# Output of a DFT surrogate for possibly hypothetical materials

We ran ML-r2SCAN+rVV10 on ThS3Br2Cl2 [I4_1/acd, no. 142] and found that its predicted least direct gap is 2.60 eV.
When Na2OBrF [Cmme, no. 67] is calculated with ML-HSE06 hybrid DFT, the predicted least direct gap is 4.21 eV.
When H2C6NF5 [Cc, no. 9] is calculated with ML-HSE06 hybrid DFT, the predicted least direct gap is 4.39 eV.
When BeLaNaF6 [P2_1/m, no. 11] is calculated with ML-r2SCAN meta-GGA, the predicted least direct gap is 7.52 eV.
When BeBa2N2 [C2/m, no. 12] is calculated with ML-HSE06 hybrid DFT, the predicted least direct gap is 1.60 eV.
We ran ML-HSE06 hybrid DFT on SnTa2Pd2O11 [R-3m] and found that its predicted least direct gap is 3.00 eV.
When K2NO3Cl [Pnma, no. 62] is calculated with ML-HSE06 hybrid DFT, the predicted least direct gap is 5.20 eV.
When Fe4MgO5 [C2/m, no. 12] is calculated with ML-r2SCAN+U, the predicted least direct gap is 2.02 eV.
We ran ML-HSEsol on potassium orthovanadate [C2/c, no. 15] and found that its predicted least direct gap is 5.54 eV.
We ran ML-HSE06 hybrid DFT on scandium oxyhydroxide [C2/m, no. 12] and found that its predicted least direct gap is 6.22 eV.
When C3H7MnIO7 [P-1] is calculated with ML-HSE06 hybrid DFT, the predicted least direct gap is 4.24 eV.
We ran ML-r2SCAN+rVV10 on MgLaNa2Se4 [P2/m, no. 10] and found that its predicted least direct gap is 0.62 eV.
When Hg3AsS4Br [P6_3mc, no. 186] is calculated with ML-r2SCAN meta-GGA, the predicted least direct gap is 2.04 eV.
We ran ML-HSE06 hybrid DFT on Mn2Fe7O12 [C2/c, no. 15] and found that its predicted least direct gap is 1.69 eV.
We ran ML-r2SCANh on Ti2BaP2O5 [P2_12_12_1, no. 19] and found that its predicted least direct gap is 1.49 eV.
We ran ML-r2SCAN meta-GGA on GaMgH5 [P2_1, no. 4] and found that its predicted least direct gap is 4.43 eV.
When Sr2DyAc3O8 [P-3m1, no. 164] is calculated with ML-HSE06 hybrid DFT (remark: 4f levels left out), the predicted least direct gap is 4.50 eV.
When SnMnF4 [I4_1md, no. 109] is calculated with ML-r2SCAN+U, the predicted least direct gap is 3.79 eV.
When CuCeF6 [C2/c] is calculated with ML-r2SCAN meta-GGA, the predicted least direct gap is 1.05 eV.
We ran ML-HSE06 hybrid DFT on WMgN3 [C2/m, no. 12] and found that its predicted least direct gap is 1.91 eV.
When BaSr3As2Br2 [R-3m] is calculated with ML-r2SCAN meta-GGA, the predicted least direct gap is 1.69 eV.
We ran ML-HSE06 hybrid DFT on PaInBr5 [C2/c, no. 15] and found that its predicted least direct gap is 3.11 eV.
When Cu4CdCaTe2S8 [P4mm, no. 99] is calculated with ML-HSE06 hybrid DFT, the predicted least direct gap is 1.28 eV.
When BeSr3B2H14 [Pmma, no. 51] is calculated with ML-HSE06 hybrid DFT, the predicted least direct gap is 5.38 eV.